Compound & Space group & Case & Functional & Remark & ε(+/0) − E$_v$ [eV] \\
\hline
hexagonal WN$_2$ & P6$_3$/mmc & nitrogen vacancy & ML-r²SCAN with HSE06 band edges & further charges may be stable & 0.6 \\